Surrogate-model predictions

| Compound | Functional | Remark | Work of separation [J/m2] |
|---|---|---|---|
| Fm-3m PtSn2(111) on Fd-3m Ge(111) | surrogate r²SCAN+rVV10 | this method failed a lab check: work of separation | 1.51 |
| Ti8C5(01-12) (R-3m) covered by V2AlC(0001) (P6_3/mmc) | surrogate r²SCAN+rVV10 | - | 4.15 |
| VP(10-10) (P6_3/mmc) covered by Cu(111) (Fm-3m) | surrogate r²SCAN+rVV10 | - | 2.68 |
| Na3P(0001) (P6_3/mmc) covered by MoSe2(0001) (P6_3/mmc) | surrogate r²SCAN+rVV10 | - | 0.42 |